Machine-learning estimates, not calculations

With surrogate r2SCAN, we obtain for vacancy-assisted Cd on Si sites (with V_Si) in the 0 charge state in SiC (3C) an energy barrier for diffusion (excluding formation) of 5.12 eV.